These calculated values have been blurred a little, so none is exact.

Checked the approximate r2SCAN meta-GGA relative energy of the most stable configuration found at 3.64 Å separation (q = -1, closest pair set to zero) for the Li_Al-S_N complex in w-aluminum nitride and got 1.14 eV.
According to approximate r2SCAN meta-GGA, the relative energy of the most stable configuration found at 3.56 Å separation (q = +1, closest pair set to zero) for F on O's site next to Ga on Al's site in alpha-Al2O3 (R-3c) equals about 0.12 eV.
[approximate r2SCAN meta-GGA] The relative energy of the most stable configuration found at 3.65 Å separation (q = 0, closest pair set to zero) for the Ca_Ga-F_O complex in beta-gallium oxide (C2/m) is 0.66 eV.
With the approximate r2SCAN meta-GGA functional, the relative energy of the most stable configuration found at 3.69 Å separation (q = 0, closest pair set to zero) for the Al_Si-F_O complex in sinoite (disilicon dinitride oxide) works out to about 0.9 eV.
What does approximate r2SCAN meta-GGA give for the relative energy of the most stable configuration found at 4.47 Å separation (q = 0, closest pair set to zero) of the Ge_Y-N_O complex in cubic yttrium oxide? about 1.00 eV.
For the relative energy of the most stable configuration found at 4.6 Å separation (q = 0, closest pair set to zero) of the Cl_S-Nb_W complex in 2H-tungsten disulfide, approximate r2SCAN meta-GGA yields 0.41 eV.
We consider the O_N-V_Ga complex in wurtzite gallium nitride (P63mc), for which the approximate r2SCAN meta-GGA relative energy of the most stable configuration found at 3.73 Å separation (q = -2, closest pair set to zero) is 1.31 eV.
The approximate r2SCAN meta-GGA relative energy of the most stable configuration found at 4.63 Å separation (q = -1, closest pair set to zero) for the C_O-Nb_Zr complex in monoclinic zirconia (P21/c) is about 1.2 eV.
According to approximate r2SCAN meta-GGA, the relative energy of the most stable configuration found at 4.56 Å separation (q = 0, closest pair set to zero) for the Mg_Zn-Mg_Zn complex in zincite (zinc oxide) equals -0.05 eV.
Property: relative energy of the most stable configuration found at 3.55 Å separation (q = 0, closest pair set to zero); system: F on O's site next to Sc on Hf's site in HfZrO4 (Pc, an ordered alloy); approximate r2SCAN meta-GGA value: 0.31 eV.
Note that the approximate r2SCAN meta-GGA relative energy of the most stable configuration found at 4.37 Å separation (q = +2, closest pair set to zero) for the Hf_Al-Ti_Al complex in wurtzite aluminum nitride (P63mc) is about -0.2 eV.
The predicted relative energy of the most stable configuration found at 3.23 Å separation (q = +1, closest pair set to zero) for the F_N-Zn_Ga complex in wurtzite gallium nitride (P63mc), using approximate r2SCAN meta-GGA, is 0.50 eV.
